Task: estimate the ML-r2SCAN+rVV10 with HSE06 band edges result for the F$_\text{Te}$ defect in MgSTe$_{4}$Zn$_{2}$ [C2/m] (at the defect's most favorable μ limit) (remark: further charges may be stable).
Answer: defect formation energy with E$_{F}$ halfway between the VBM and CBM 1.6 eV

Task: estimate the ML-DFT (r2SCAN) result for Ag$_{3}$Sc on a ZrO$_{2}$ substrate, with 7 O/nm² at the interface (remark: a learned potential made the glass).
Answer: unrelaxed work of adhesion 4.3 J/m^2

Task: estimate the ML-DFT (r2SCAN) result for CdSSe$_{10}$Sr$_{12}$Te$_{3}$Zn [P$\bar{1}$].
Answer: bulk modulus 41 GPa

Q: What does ML-r2SCAN+rVV10 with HSE06 band edges give for YPt$_{2}$ (110) (Fd$\bar{3}$m) on a PtP$_{2}$ (100) (Pa$\bar{3}$) substrate, lattice match 3 (remark: this method failed a lab check)?
A: The n-type Schottky barrier height is 1.0 eV.

Task: estimate the ML-DFT (r2SCAN) result for CaSi2B2O8 [Pnma] (remark: without LO-TO splitting).
Answer: ω$_{max}$(Γ) 1263 cm^-1

Task: estimate the ML-DD-RSH-CAM result for the Mg$_\text{Ta}$ defect in Li$_{8}$Nb$_{7}$O$_{24}$Ta [R3] (remark: further charges may be stable).
Answer: trap level E$_{t}$ − E$_{v}$ (-/0) 2.6 eV

Task: estimate the ML-hybrid DFT (HSE06) result for the H$_\text{i}$ defect in InScSe$_{2}$ [R3m] (remark: further charges may be stable).
Answer: trap level E$_{t}$ − E$_{v}$ (-/0) 0.0 eV

Q: What does ML-DFT (r2SCAN) give for Ag$_{2}$Ca$_{3}$In$_{9}$ [Immm]?
A: The ω$_{p}$ is 4.0 eV.

Task: estimate the ML-DFT (r2SCAN) result for the (0001) surface of MgZn2N2 [P63/mmc].
Answer: surface energy γ 1.0 J/m^2

Task: estimate the ML-DFT (r2SCAN) result for Ca3NiO4 [Pm-3m] (remark: without LO-TO splitting).
Answer: ω$_{max}$(Γ) 447 cm^-1

Q: What does an ML model of a learned potential give for amorphous Si60La28Ti12 oxynitride with 21% N?
A: The density is 3.9 g/cm^3.

Q: What does ML-DFT (r2SCAN) give for BaLa on a ZrO$_{2}$ substrate (remark: a learned potential made the glass; this method failed a lab check)?
A: The effective work function is 3.5 eV.